## amorphous 42.6ZrO<sub>2</sub>·39.1TiO<sub>2</sub>·18.3Nb<sub>2</sub>O<sub>5</sub>
ML-DFT (r2SCAN) results
remark: a learned potential made the glass
static dielectric constant: 25.4

## Cs<sub>2</sub>TiGaF<sub>9</sub> in R3
ML-DFT (r2SCAN) results
static ε<sub>r</sub>: 6.8

## Ni<sub>5</sub>Ge<sub>3</sub>(100) (C2)/InSe(0001) (P6<sub>3</sub>/mmc) interface
ML-r2SCAN+rVV10 with HSE06 band edges results
remark: this method failed a lab check
Φ<sub>Bn</sub>: 0.03 eV

## amorphous 48.7Al<sub>2</sub>O<sub>3</sub>·19.3Nb<sub>2</sub>O<sub>5</sub>·31.9SiO<sub>2</sub>
ML-r2SCAN+rVV10 results
remark: a learned potential made the glass
energy of formation: -3.05 eV atom⁻¹

## Cr<sub>2</sub>V<sub>4</sub>N<sub>3</sub>As<sub>3</sub> in C2/c
ML-DFT (r2SCAN) results
plasma energy ħω_p: 1.78 eV

## Ba<sub>2</sub>YO<sub>3</sub> in P-3m1, (01-15) surface
ML-r2SCAN+rVV10 results
vacuum work function: 2.68 eV

## amorphous HfO<sub>2</sub> with a crystalline W<sub>3</sub>BaC<sub>4</sub> overlayer, with 2 interfacial O atoms per nm²
ML-DFT (r2SCAN) results
remark: a learned potential made the glass; this method failed a lab check
effective work function of the metal on the dielectric: 4.07 eV

## Bi(0001) in contact with Li<sub>3</sub>PO<sub>4</sub>(110)
ML-r2SCAN+rVV10 with HSE06 band edges results
Φ<sub>Bn</sub>: 5.10 eV